# Neural-network predictions for materials that may not exist

[ML-r2SCAN+rVV10 with HSE06 band edges] Pnma ScAlO3(100) covered by Fd-3m C(100): valence band offset (C relative to ScAlO3) = 3.1 eV
[ML-r2SCAN+rVV10 with HSE06 band edges] P-4m2 Si3Ge(112) [diamond structure (110)] on P-421m BaSe3(001), fit 2: valence band offset (Si3Ge relative to BaSe3) = 1.0 eV